Estimated by a model fitted to DFT

Q: What does ML-HSE06 give for the nearest-neighbour pair of Mn at an interstitial site and the C_Si substitutional defect in silicon?
A: The association energy for C_Si(0) + Mn_i(+1) → C_Si–Mn_i(+1) is 0.07 eV.

Q: What does ML-HSE06 give for Zr on In's site next to interstitial H in zinc-blende InP?
A: The binding energy (positive if they attract) (Zr_In(+1) + H_i(+1) → Zr_In–H_i(+2)) is -0.23 eV.

Task: estimate the ML-HSE06 result for F on O's site next to P on O's site in quartz (SiO2) in P3221.
Answer: charge-conserving binding energy for F_O(+1) + P_O(-1) → F_O–P_O(0) 3.04 eV

Task: estimate the ML-HSE06 result for Sc on Zn's site next to Ta on Zn's site in wurtzite ZnO in P63mc.
Answer: binding energy of the complex formed via Sc_Zn(+1) + Ta_Zn(+1) → Sc_Zn–Ta_Zn(+2) -0.33 eV

Q: What does surrogate HSE06 give for Ni on the Hf sublattice with an interstitial Li atom as its nearest neighbour in baddeleyite-type HfO2?
A: The neutral-state association energy is 4.85 eV.

Q: What does estimated HSE06 give for Si on Ga's site next to interstitial K in wurtzite GaN?
A: The binding energy of the pair in charge state +2 is -0.46 eV.

Task: estimate the ML-estimated HSE06 result for In on Zr's site next to La on Zr's site in monoclinic ZrO2.
Answer: binding energy with pair and constituents neutral 1.27 eV

Q: What does ML-estimated HSE06 give for Sr on the In sublattice directly beside Al on the In sublattice in crystalline InGaZnO4, with Ga and Zn ordered in rows?
A: The binding energy (positive if they attract) (Al_In(0) + Sr_In(-1) → Al_In–Sr_In(-1)) is 0.17 eV.

Task: estimate the surrogate HSE06 result for Hf at a site normally held by Ti adjacent to Sn at a site normally held by Ti in anatase TiO2 in I41/amd.
Answer: charge-neutral pair binding energy -0.05 eV

Q: What does ML-HSE06 give for Ge occupying one Al site directly beside interstitial C in α-Al2O3?
A: The energy lowering upon pairing, Ge_Al(-1) + C_i(-2) → Ge_Al–C_i(-3) is 0.64 eV.

Q: What does surrogate HSE06 give for Ga on O's site next to interstitial H in Si2N2O in Cmc21?
A: The binding energy of the complex formed via Ga_O(-1) + H_i(+1) → Ga_O–H_i(0) is 2.49 eV.

Q: What does surrogate HSE06 give for the La_Si substitutional defect directly beside the Be_Si substitutional defect in β-Si3N4?
A: The binding energy of the pair in charge state -1 is 1.56 eV.

Q: What does surrogate HSE06 give for the N_C-S_C pair in 3C-SiC?
A: The pair binding energy for a Fermi level at the valence band's top is -0.94 eV.

Q: What does ML-estimated HSE06 give for Sc on Y's site next to W on Y's site in cubic Y2O3 in Ia-3?
A: The pair binding energy at total charge +1 is 0.19 eV.

Task: estimate the ML-predicted HSE06 result for the Na interstitial paired with an extra Cu atom between lattice sites at nearest-neighbour distance in hexagonal La2O3 in P-3m1.
Answer: neutral complex dissociation energy 1.24 eV

Task: estimate the estimated HSE06 result for the Ag_Be-Ta_Be pair in wurtzite BeO.
Answer: pair binding energy at total charge -3 -0.25 eV

Q: What does surrogate HSE06 give for Ca on Al's site next to Fe on Al's site in wurtzite AlN in P63mc?
A: The E_B (neutral) is 0.44 eV.

Task: estimate the ML-predicted HSE06 result for the nearest-neighbour configuration of a single La atom replacing Mg and the O vacancy in rock-salt MgO.
Answer: binding energy of the pair in charge state +2 -0.14 eV

Task: estimate the estimated HSE06 result for Ga on Ge's site next to Zn on Ge's site in diamond-cubic Ge in Fd-3m.
Answer: complex binding energy, Ga_Ge(-1) + Zn_Ge(-2) + 2 h⁺ → Ga_Ge–Zn_Ge(-1) -0.11 eV

Q: What does ML-predicted HSE06 give for substitutional lithium on the gallium sublattice next to strontium replacing a gallium atom in β-Ga2O3?
A: The binding energy at E_F = the conduction band's bottom is -0.6 eV.

Q: What does ML-HSE06 give for Ba occupying one Hf site in the first coordination shell of Mg occupying one Si site in HfSiO4 in I41/amd?
A: The binding energy when E_F lies at the valence band's top is 0.67 eV.

Task: estimate the estimated HSE result for Ti on Mo's site next to interstitial vanadium (V, which isn't a vacancy) in 2H-MoS2 in P63/mmc.
Answer: binding energy (positive if bound) for (Ti$_\text{Mo}$-vanadium$_\text{i}$)$^{×}$ formed from Ti$_\text{Mo}$′′ + vanadium$_\text{i}^{••}$ 1.98 eV

Q: What does ML-estimated HSE06 give for a complex of a Na atom occupying an In site and a F atom at an interstitial site in bixbyite In2O3?
A: The energy lowering upon pairing, Na_In(+1) + F_i(0) → Na_In–F_i(+1) is 1.16 eV.

Q: What does surrogate HSE06 give for the Al_Sn-K_i complex in tetragonal rutile SnO2?
A: The neutral-state association energy is 2.83 eV.